Calculated results with some random noise added

compound  space group  system  theory  remark  result
4H-silicon carbide  P63mc  pair made of substitutional P on the C site and substitutional vanadium on the Si site  approximate HSE  at or just beyond a band edge in HSE06  transition level above valence band (0/-1) 3.05 eV
monoclinic hafnium oxide  -  Sr_{Hf}-Zr_{Hf} associate  approximate HSE  -  transition level above valence band (-1/-2) 1.26 eV